Calculated results with some random noise added

monoclinic HfO2, F_O-Lu_Hf complex | approximate HSE06 | ε(+1/0) referenced to the valence band edge 0.89 eV